crystal; symmetry; system; functional; remark; result
monoclinic PbPoO3; Cc; -; ML-r²SCAN+rVV10; -; formation enthalpy -1.18 eV/atom
MnSb(10-10)/MgO(100), lattice match 2; -; -; ML-r²SCAN+rVV10; this method failed a lab check; work of separation W_sep 0.31 J m-2
Zr5Si3 on GaN(10-10); -; -; ML-r²SCAN; -; interfacial energy per unit area (γ_int) 0.70 J m-2
cubic triiron aluminide; Pm-3m; (111) surface; ML-RPBE; -; E_ads(H) from RPBE -0.77 eV
Pt in hcp Co at 400 K; -; -; ML-r²SCAN; -; ΔG_seg (bulk → GB) -0.25 eV
monolayer GeS on 1T-TaSe2; -; -; ML-r²SCAN+rVV10; -; unrelaxed work of separation W_sep 0.32 J m-2
interface between Ru(0001) and Ca-terminated CaSnO3(010); -; -; ML-r²SCAN+rVV10 with HSE06 band edges; -; n-SBH 0.60 eV
Fm-3m SrF2(110) on F-43m ScPdSb(100); -; -; ML-r²SCAN+rVV10 with HSE06 band edges; -; VBO (SrF2 relative to ScPdSb) -6.62 eV
RaNbB5O8F6; P21/c; -; ML-HSE06; -; electronic part of the relative permittivity (εel) 2.43
triclinic La2Ag(SeO4)2(TeO3)2; P-1; (021) surface, from the bulk band edges; ML-r²SCAN; -; ionisation energy 6.59 eV
orthorhombic Ni2SiSe3; Cmcm; -; ML-r²SCAN; -; estimated band gap 0.00 eV
monoclinic Ca5GaBi6; C2/m; gallium vacancy diffusion, ion charge: 3, path: the easiest; ML-HSE06 on a learned potential's paths; -; diffusion barrier 0.90 eV
orthorhombic RbBrCl; Fmm2; -; ML-HSEsol; -; electronic part of the relative permittivity (εel) 2.94
non-crystalline GeSbTeSe (atomic ratio Ge:Sb:Te:Se = 17:3:66:14); -; -; ML-r²SCAN+D3; a learned potential made the glass; energy of formation 0.04 eV/atom
4H-SiC(0001)–YZn interface; -; -; ML-r²SCAN with HSE06 band edges; this method failed a lab check; n-SBH 1.24 eV
orthorhombic Cu2MnO4; Cmmm; -; ML-r²SCAN+U and HSE06; -; static k value 10.4
non-crystalline Si17.9Sr15.1Ta5.8O52.6N8.6; -; -; ML-HSE06; a learned potential made the glass; estimated bandgap energy with band tails included 4.39 eV
Rb2LiAsO4; Cmc21; -; ML-r²SCAN; -; electronic dielectric permittivity εel (r2SCAN meta-GGA) 2.56
cubic Zr3TiPt4; I4_132; (310) surface; ML-r²SCAN; -; work function φ 3.81 eV
PbSn0.25Ti0.75O3/PbZr0.5Sn0.5O3, strained to PbZr0.5Sn0.5O3 (001); -; -; an ML model of a dielectric-dependent hybrid+SOC; this method failed a lab check; CBO (PbZr0.5Sn0.5O3 relative to PbSn0.25Ti0.75O3) 0.93 eV
largely disordered AuZr/a-ZrO2, interfacial oxygen 7 nm⁻²; -; -; ML-r²SCAN; "a learned potential made the glass; this method failed a lab check"; eWF 3.75 eV
amorphous SiO2/HfO2 stack with an oxide layer whose cations are 75% lutetium and 25% yttrium; -; -; ML-r²SCAN; "a learned potential made the glass; this method failed a lab check; the HfO2 is largely crystalline"; ΔVth -0.270 V
amorphous SiO2/HfO2 stack with an oxide layer whose cations are 75% radium and 25% indium; -; -; ML-r²SCAN; "a learned potential made the glass; this method failed a lab check; the HfO2 is largely crystalline"; ΔVth -1.015 V
Ti3NbBi3W2; P3m1; -; ML-r²SCAN+rVV10; -; formation enthalpy -0.04 eV/atom
TiNi4Pt3; I4/mmm; -; ML-r²SCAN; -; bare plasma frequency ωpl 3.66 eV
amorphous Ta51Ni49 oxide; -; -; ML-r²SCAN with HSE06's shift; "a learned potential made the glass; this method failed a lab check"; estimated Tauc optical gap 4.51 eV
La2SiC; I-42d; -; ML-r²SCAN; -; direction-averaged coefficient of linear thermal expansion (CLTE) at 300 K 8.2 10⁻⁶/K
orthorhombic Sr4GaRuO8; Cmmm; -; ML-r²SCAN; -; estimated band gap 1.39 eV
monoclinic Na4UPaPb2Se8; P2/m; -; ML-r²SCAN+rVV10; -; bulk modulus 40.0 GPa
AlP(001)–RhTe interface; -; -; ML-r²SCAN with HSE06 band edges; this method failed a lab check; n-SBH 0.84 eV
monoclinic Cs4Y2Zn3Se8; P2_1/c; -; ML-HSE06; -; estimated band gap 2.97 eV
non-crystalline GeSiSe (atomic ratio Ge:Si:Se = 11:6:83); -; -; an ML model of a learned potential; -; dens. 3.83 g/cm3